Q: What does ML-r2SCAN+rVV10 give for AgMg(110)/NaCl(001) (remark: this method failed a lab check)?
A: The interfacial work of separation is 0.28 J/m^2.

Task: estimate the ML-r2SCAN+rVV10 result for Nb(110)/MgTiO3(10−14) (remark: this method failed a lab check).
Answer: interfacial work of separation 1.89 J/m^2

Task: estimate the ML-r2SCAN+rVV10 result for Ga(010) on YF3(001) (β-YF3 structure) (remark: this method failed a lab check).
Answer: interfacial work of separation 0.48 J/m^2

Q: What does ML-r2SCAN+rVV10 give for Mo(110)/Al-terminated V2AlC(0001) (remark: this method failed a lab check)?
A: The interfacial work of separation is 4.54 J/m^2.

Task: estimate the ML-r2SCAN+rVV10 result for Ca(111)/PtSi(111) (remark: this method failed a lab check).
Answer: interfacial work of separation 2.62 J/m^2

Task: estimate the ML-r2SCAN+rVV10 result for RuAl(110)/corundum-structured Ga2O3(01−12) (remark: this method failed a lab check).
Answer: interfacial work of separation 1.92 J/m^2

Task: estimate the ML-r2SCAN+rVV10 result for Ca(111)/CoSi(110) (remark: this method failed a lab check).
Answer: interfacial work of separation 2.37 J/m^2

Task: estimate the ML-r2SCAN+rVV10 result for Al3Sc(111) on Ti2N(111) (anti-rutile structure) (remark: this method failed a lab check).
Answer: interfacial work of separation 2.43 J/m^2